formula & space group & method & electrical resistivity at 300 K [micro-ohm cm] \\
\hline
MoNb$_{3}$N$_{6}$ & Pmc2$_{1}$ & ML-r2SCAN & 127 \\
Ni$_{21}$Mg$_{2}$Ge$_{6}$ & Fm-3m & ML-r2SCAN & 25.3 \\
La12Co5Pt & C2/m & ML-r2SCAN & 94 \\
Ta$_{4}$ZrS & P4/nmm & ML-PBEsol & 36.5 \\